Values estimated by a neural network (not simulated directly).

ML-r2SCAN+rVV10 run on CuAl2(101) [I4/mcm] deposited on RuAl(110) [Pm-3m] (remark: this method failed a lab check) finished: ideal work of separation (W_sep) = 3.94 J/m^2
ML-r2SCAN+rVV10 run on Al(111) [Fm-3m] deposited on SiO2(10-10) [P3221] (remark: this method failed a lab check) finished: ideal work of separation (W_sep) = 2.14 J/m^2
ML-r2SCAN+rVV10 run on P-6m2 GaSe(0001) on Pca21 ZrO2(100) (remark: this method failed a lab check) finished: ideal work of separation (W_sep) = 0.33 J/m^2
ML-r2SCAN+rVV10 run on GaSb(100) [F-43m] deposited on AgIn5Se8(001) [P-42m] (remark: this method failed a lab check) finished: ideal work of separation (W_sep) = 0.74 J/m^2
ML-r2SCAN+rVV10 run on Cu3Sn(001) [Pmmn] deposited on AlGaAs2(112) [P-4m2] [zincblende (110)], coincidence cell 3 (remark: this method failed a lab check) finished: ideal work of separation (W_sep) = 1.00 J/m^2
ML-r2SCAN+rVV10 run on Pm-3m RuAl(111) on P21/m MoTe2(001) (remark: this method failed a lab check) finished: ideal work of separation (W_sep) = 2.05 J/m^2
ML-r2SCAN+rVV10 run on Pm-3m LaMg(110) on P-42m AgIn5Se8(001) (remark: this method failed a lab check) finished: ideal work of separation (W_sep) = 2.30 J/m^2
ML-r2SCAN+rVV10 run on Lu2O3(100) [Ia-3] deposited on Cu(110) [Fm-3m], coincidence cell 2 (remark: this method failed a lab check) finished: ideal work of separation (W_sep) = 1.79 J/m^2
ML-r2SCAN+rVV10 run on AlInAs2(112) [P-4m2] [zincblende (110)] deposited on GeS2(001) [P21/c] (remark: this method failed a lab check) finished: ideal work of separation (W_sep) = 0.19 J/m^2
ML-r2SCAN+rVV10 run on NiSb(10-11) [P63/mmc] deposited on Mo(100) [Im-3m] (remark: this method failed a lab check) finished: ideal work of separation (W_sep) = 3.92 J/m^2
ML-r2SCAN+rVV10 run on C2/c Cu6Sn5(001) on P21/m Ta2Se3(10-1) (remark: this method failed a lab check) finished: ideal work of separation (W_sep) = 0.73 J/m^2
ML-r2SCAN+rVV10 run on ZrO2(110) [Pca21] deposited on Na2Se(110) [Fm-3m] (remark: this method failed a lab check) finished: ideal work of separation (W_sep) = 1.01 J/m^2
ML-r2SCAN+rVV10 run on GdVO4(110) [I41/amd] deposited on MgF2(100) [P42/mnm] (remark: this method failed a lab check) finished: ideal work of separation (W_sep) = 1.33 J/m^2
ML-r2SCAN+rVV10 run on CuAl(001) [C2/m] deposited on CuAl(10-1) [C2/m] (remark: this method failed a lab check) finished: ideal work of separation (W_sep) = 3.08 J/m^2
ML-r2SCAN+rVV10 run on Zr3Al3C5(0001) [P63/mmc] deposited on Bi2O2Se(112) [I4/mmm] (remark: this method failed a lab check) finished: ideal work of separation (W_sep) = 2.29 J/m^2
ML-r2SCAN+rVV10 run on CaZrO3(001) [Pnma] deposited on MgI2(0001) [P-3m1], coincidence cell 2 (remark: this method failed a lab check) finished: ideal work of separation (W_sep) = 0.28 J/m^2
ML-r2SCAN+rVV10 run on SiS2(010) [Ibam] deposited on Mo(100) [Im-3m] (remark: this method failed a lab check) finished: ideal work of separation (W_sep) = 2.48 J/m^2
ML-r2SCAN+rVV10 run on C(110) [Fd-3m] deposited on MnS(100) [Fm-3m] (remark: this method failed a lab check) finished: ideal work of separation (W_sep) = 1.85 J/m^2
ML-r2SCAN+rVV10 run on Bi4Ge3O12(100) [I-43d] deposited on SrTiO3(100) [Pm-3m] (remark: this method failed a lab check) finished: ideal work of separation (W_sep) = 1.14 J/m^2
ML-r2SCAN+rVV10 run on Ir2Si(001) [Pnma] deposited on Ti4O5(001) [I4/m] (remark: this method failed a lab check) finished: ideal work of separation (W_sep) = 2.77 J/m^2
ML-r2SCAN+rVV10 run on Mo(110) [Im-3m] deposited on Ga2Se3(010) [Cc] (remark: this method failed a lab check) finished: ideal work of separation (W_sep) = 2.24 J/m^2
ML-r2SCAN+rVV10 run on CaO(100) [Fm-3m] deposited on InBO3(10-14) [R-3c] (remark: this method failed a lab check) finished: ideal work of separation (W_sep) = 0.91 J/m^2
ML-r2SCAN+rVV10 run on Fm-3m Li2O(111) on R-3m YOF(01-12) (remark: this method failed a lab check) finished: ideal work of separation (W_sep) = 0.57 J/m^2
ML-r2SCAN+rVV10 run on Rb2HgO2(001) [I4/mmm] deposited on HfSiO4(110) [I41/amd], coincidence cell 2 (remark: this method failed a lab check) finished: ideal work of separation (W_sep) = 0.18 J/m^2